These calculated values have been blurred a little, so none is exact

approximate HSE06 predicts that interstitial tin (Sn(i)) diffusion in hafnium oxide [P2_1/c] (monoclinic, q=0) has a [1 0 1] migration barrier of 1.91 eV.